Values estimated by a neural network for possibly hypothetical materials (not first-principles results)

| formula | symmetry | functional | result |
|---|---|---|---|
| Ta₃VCo₃Ir₄Pd₉ | Cm | ML-r2SCAN meta-GGA | states at Fermi level 0.49 per eV per atom |
| FePtInO₅ | Cc | ML-r²SCAN+U | log moment slope with log volume 0.1 |